# Values estimated by a neural network for real and hypothetical materials

Formula, Theory, Interface dipole [eV]
MgTe(11-20)/Rb2S5(001) junction, ML-r2SCAN+rVV10, 1.51